Estimates from a network trained on simulations for real and hypothetical materials (not first-principles results)

compound & symmetry & method & remark & highest optical phonon frequency at Γ [cm^-1] \\
\hline
C13H10N4S & C2/c & ML-r²SCAN & without LO-TO splitting & 3239 \\
ZrPtO4 & I41/amd & ML-PBE0 & without LO-TO splitting & 762 \\
BaCaMgP2 & Cmc21 & ML-r2SCAN+rVV10 & without LO-TO splitting & 337 \\
CrMn2O6Sb & R32 & ML-r2SCAN+U & without LO-TO splitting & 680 \\
CeCl3FKO5V2 & Pbam & ML-r2SCAN+U & without LO-TO splitting & 1046 \\
KNa2NiO2 & P21/c & ML-r²SCAN & without LO-TO splitting & 689 \\
Li2BaTe2 & Pnma & ML-r²SCAN & without LO-TO splitting & 364 \\
Ba3Cr2TiO9 & C2 & ML-r2SCAN+U & without LO-TO splitting & 735 \\